Predictions of a model fitted to DFT (not simulated directly)

At the ML-r²SCAN+rVV10 with HSE06 band edges level, P on S's site in Sb2S3 (P-1) (in the growth that favours it most) (remark: further charges may be stable) shows a formation energy (EF = Eg/2) of 1.33 eV. At the ML-r²SCAN with HSE06 band edges level, the H_{i} defect in GaAl3As4 (#215) (in the growth that favours it most) (remark: further charges may be stable) shows a formation energy (EF = Eg/2) of 2.05 eV. At the ML model of the study of a defect (r²SCAN, against HSE06's band edges) level, the Pt_{i} defect in Cu2Al2OS3 (#5) (remark: further charges may be stable) shows an energy of formation of the defect with the Fermi energy at the gap centre, in the growth limit that favours it of 2.81 eV. According to an ML model of the study of a defect (r²SCAN, against HSE06's band edges), the P_{N} defect in Zn2GaVN4 (#61) (remark: further charges may be stable) has an energy of formation of the defect with the Fermi energy at the gap centre, in the growth limit that favours it of 2.54 eV. According to ML-r²SCAN with HSE06 band edges, the V_{O} defect in RbCu2(GdO3)Cl2 (#155) (in the growth that favours it most) (remark: further charges may be stable) has a formation energy (EF = Eg/2) of 1.69 eV. According to an ML model of the study of a defect (r²SCAN+rVV10, against HSE06's band edges, with one trapped carrier's self-interaction removed), Al on Se's site in Mg2Cd3Se5 (I-4m2) (remark: further charges may be stable) has an energy of formation of the defect with the Fermi energy at the gap centre, in the growth limit that favours it of 3.00 eV. According to an ML model of the study of a defect (r²SCAN, against HSE06's band edges), the Mg_{In} defect in indium arsenide (#186) (remark: further charges may be stable) has an energy of formation of the defect with the Fermi energy at the gap centre, in the growth limit that favours it of 0.52 eV. According to ML-r²SCAN+rVV10 with HSE06 band edges, As on Se's site in KNdTeSe (R3m) (in the growth that favours it most) (remark: further charges may be stable) has a formation energy (EF = Eg/2) of 0.47 eV. According to an ML model of the study of a defect (r²SCAN, against HSE06's band edges), the Zn_{Zr} defect in ZrTiZn2In4O12 (#146) (remark: further charges may be stable) has an energy of formation of the defect with the Fermi energy at the gap centre, in the growth limit that favours it of 1.52 eV. According to ML-r²SCAN with HSE06 band edges, the Cu_{i} defect in Y3IrO6 (#148) (in the growth that favours it most) (remark: further charges may be stable) has a formation energy (EF = Eg/2) of 3.09 eV. At the ML model of the study of a defect (r²SCAN+rVV10, against HSE06's band edges, with one trapped carrier's self-interaction removed) level, the Ge_{As} defect in B5As3S3 (#33) (remark: further charges may be stable) shows an energy of formation of the defect with the Fermi energy at the gap centre, in the growth limit that favours it of 0.71 eV. At the ML-r²SCAN with HSE06 band edges level, the In_{Sc} defect in LaSc2In6O15 (#43) (in the growth that favours it most) (remark: further charges may be stable) shows a formation energy (EF = Eg/2) of 0.18 eV.